Machine-learning estimates, not calculations

| formula | symmetry | case | functional | remark | result |
|---|---|---|---|---|---|
| quartz (SiO₂) | P3₂21 | As–K complex (As(Si)–K(Si)) | estimated HSE06 hybrid DFT | shallow levels aren't counted | transition level above valence band (+2/+1) 0.66 eV |
| monoclinic ZrO₂ | P2₁/c | W–Y complex (W(Zr)–Y(Zr)) | ML-predicted HSE06 hybrid DFT | shallow levels aren't counted | transition level above valence band (+1/0) 3.16 eV |
| β-Ga₂O₃ | C2/m | Cu–K complex (Cu(Ga)–Kᵢ) | estimated HSE06 hybrid DFT | shallow levels aren't counted | transition level above valence band (+2/+1) 0.26 eV |
| alpha-Al₂O₃ | - | Ga–Sc complex (Ga(Al)–Sc(Al)) | ML-predicted HSE06 hybrid DFT | shallow levels aren't counted | transition level above valence band (+1/0) 0.28 eV |
| 4H-SiC | P63mc | Sn on C's site next to Zr on C's site | ML-HSE06 hybrid DFT | shallow levels aren't counted | transition level above valence band (+2/+1) 1.13 eV |
| HfO₂ (hafnium oxide) | Pca2₁ | S–Sc complex (S(O)–Sc(Hf)) | ML-estimated HSE06 hybrid DFT | shallow levels aren't counted | transition level above valence band (+5/+3) 1.18 eV |
| C | Fd-3m | Be–Be complex (Be(C)–Be(C)) | ML-estimated HSE06 hybrid DFT | shallow levels aren't counted | transition level above valence band (+1/0) 0.2 eV |
| diamond cubic Si | Fd-3m | Ag–Cl complex (Ag(Si)–Clᵢ) | surrogate HSE06 hybrid DFT | shallow levels aren't counted | transition level above valence band (+1/0) 0.38 eV |
| sinoite (Si₂N₂O) | - | Lu–P complex (Lu(Si)–P(Si)) | ML-HSE06 hybrid DFT | shallow levels aren't counted | transition level above valence band (0/-2) 5.23 eV |
| zincite (ZnO) | - | F–P complex (F(O)–P(Zn)) | surrogate HSE06 hybrid DFT | shallow levels aren't counted | transition level above valence band (+4/+2) 1.18 eV |